| Formula | Symmetry | Functional | Result |
|---|---|---|---|
| HgBeTe2 | Pna21 | ML-r2SCAN+rVV10 | C11 85 GPa |
| Mg31CoO32 | Pm-3m | ML-r2SCAN+U | ΘD from the first moment of the phonon DOS 764 K |